Surrogate-model predictions

Calculations on a bcc Li(110)/L-Mg2NF(001) junction with surrogate r2SCAN+rVV10 (remark: this method failed a lab check: work of separation) yield a separation work of 0.94 J/m².
Calculations on a bcc Cr(100)/trigonal CaZn2As2(0001) junction with surrogate r2SCAN+rVV10 (remark: this method failed a lab check: work of separation) yield a separation work of 2.06 J/m².
Calculations on a cubic CsBr(100)/monoclinic Cu2SiS3(010) junction with surrogate r2SCAN+rVV10 yield a separation work of 0.3 J/m².
Calculations on an orthorhombic Pd2B(010)/cubic HoTl(111) junction with surrogate r2SCAN+rVV10 yield a separation work of 3.06 J/m².